Machine-learning estimates, not calculations

When the NbAu2(11-20)/Zr5Si3(0001) interface is calculated with ML-estimated r2SCAN+rVV10, the work of separation per unit area is 3.54 J/m^2. When the Ti6Ge5(011)/Fe2O3(10-11) interface is calculated with ML-estimated r2SCAN+rVV10 (remark: this method failed a lab check: work of separation), the work of separation per unit area is 3.07 J/m^2. We ran ML-estimated r2SCAN+rVV10 on the cubic ZnS(110)/BaCO3(101) interface and found that its work of separation per unit area is 0.49 J/m^2. We ran ML-estimated r2SCAN+rVV10 on the hexagonal Co(0001)/Co2B(211) interface and found that its work of separation per unit area is 4.65 J/m^2. When the Ti(10-10)/Co2MnSi(110) interface is calculated with ML-estimated r2SCAN+rVV10, the work of separation per unit area is 4.55 J/m^2. When the Sm(0001)/Cu3Au(110) interface is calculated with ML-estimated r2SCAN+rVV10, the work of separation per unit area is 3.17 J/m^2. When the Li(110)/Sc4C3(110) interface is calculated with ML-estimated r2SCAN+rVV10 (remark: this method failed a lab check: work of separation), the work of separation per unit area is 1.37 J/m^2. We ran ML-estimated r2SCAN+rVV10 on the RbHoSe2(10-14)/cubic CdS(110) interface and found that its work of separation per unit area is 0.62 J/m^2. When Fm-3m Pd(111) on Pnna GeAsSe(001) is calculated with ML-estimated r2SCAN+rVV10 (remark: this method failed a lab check: work of separation), the work of separation per unit area is 1.59 J/m^2. We ran ML-estimated r2SCAN+rVV10 on the WC(11-20)/Al(100) interface and found that its work of separation per unit area is 3.72 J/m^2. We ran ML-estimated r2SCAN+rVV10 on the monoclinic HfZrO4(001) [ferroelectric hafnia (100)]/Ba3W2O9(01-12) interface and found that its work of separation per unit area is 0.82 J/m^2. We ran ML-estimated r2SCAN+rVV10 on the Sn(100)–rock salt-type NaF(001) interface (remark: this method failed a lab check: a work of adhesion's change between two substrates) and found that its interface separation energy is 0.25 J/m^2. When the Ti3O(0001)/WSe2(0001) interface is calculated with ML-estimated r2SCAN+rVV10 (remark: this method failed a lab check: work of separation), the work of separation per unit area is 1.53 J/m^2. When the K(100)/Ca(100) interface is calculated with ML-estimated r2SCAN+rVV10, the work of separation per unit area is 0.38 J/m^2. When the rhombohedral LaAlO3(01-12)/BaMoO4(001) interface is calculated with ML-estimated r2SCAN+rVV10, the work of separation per unit area is 0.97 J/m^2. When the PbS(111)/CaMg2As2(0001) interface is calculated with ML-estimated r2SCAN+rVV10, the work of separation per unit area is 0.86 J/m^2. We ran ML-estimated r2SCAN+rVV10 on Mo(110) on Li2O(111) (antifluorite structure) (remark: this method failed a lab check: a work of adhesion's change between two substrates) and found that its interface separation energy is 0.81 J/m^2. We ran ML-estimated r2SCAN+rVV10 on the NaF(100)/KPrTe2(0001) interface and found that its work of separation per unit area is 0.24 J/m^2. We ran ML-estimated r2SCAN+rVV10 on the MgCu2(100)/V3Sn(100) interface and found that its work of separation per unit area is 3.5 J/m^2. When the Pd4Se(100)/Ba5Nb4O15(0001) interface is calculated with ML-estimated r2SCAN+rVV10 (remark: this method failed a lab check: work of separation), the work of separation per unit area is 1.18 J/m^2. We ran ML-estimated r2SCAN+rVV10 on the TaP(101)/MgAg(110) interface and found that its work of separation per unit area is 2.05 J/m^2. When the Pt2Si(112)/MgAl2O4(110) interface is calculated with ML-estimated r2SCAN+rVV10 (remark: this method failed a lab check: work of separation), the work of separation per unit area is 1.23 J/m^2. We ran ML-estimated r2SCAN+rVV10 on Pt3Sn(111) on BaO-ended BaZrO3(001) (cubic perovskite structure) (remark: this method failed a lab check: a work of adhesion's change between two substrates) and found that its interface separation energy is 0.88 J/m^2. We ran ML-estimated r2SCAN+rVV10 on the Cr(110)–thortveitite-type Sc2Si2O7(110) interface (remark: this method failed a lab check: a work of adhesion's change between two substrates) and found that its interface separation energy is 1.33 J/m^2. We ran ML-estimated r2SCAN+rVV10 on the CoGe2(201)/Pd3B(001) interface and found that its work of separation per unit area is 2.68 J/m^2. We ran ML-estimated r2SCAN+rVV10 on the NbB2(0001)/ZrSi2(010) interface and found that its work of separation per unit area is 5.45 J/m^2. When the wurtzite CuI(10-10)/Li2O(111) interface is calculated with ML-estimated r2SCAN+rVV10, the work of separation per unit area is 0.21 J/m^2. When the Nb5N6(0001)/Mo(110) interface is calculated with ML-estimated r2SCAN+rVV10, the work of separation per unit area is 2.4 J/m^2. We ran ML-estimated r2SCAN+rVV10 on the ZrW2(110)/YRh2(110) interface and found that its work of separation per unit area is 5.65 J/m^2. We ran ML-estimated r2SCAN+rVV10 on the NbSe3(001)/Co2FeAl(111) interface and found that its work of separation per unit area is 2.34 J/m^2. When the CaPtO3(001)/SnTe(100) interface is calculated with ML-estimated r2SCAN+rVV10, the work of separation per unit area is 1.35 J/m^2. We ran ML-estimated r2SCAN+rVV10 on Pm-3n W(111) on Fd-3m PrMg2(111) and found that its work of separation per unit area is 3.52 J/m^2.